# Machine-learning estimates

ML-r2SCAN with HSE06 band edges run on DyPdBi (F-43m), Zr on Bi's site (remark: further charges may be stable; 4f levels left out) finished: E(+/0) - E_VBM = 0.0 eV